Learned estimates of DFT results.

We ran ML-r2SCAN+rVV10 with HSE06 band edges on a N dopant on a Te site in Cu2MgSiTe4 [I-42m, no. 121] (remark: further charges may be stable) and found that its (0/1-) thermodynamic transition level above the valence band edge is 0.05 eV.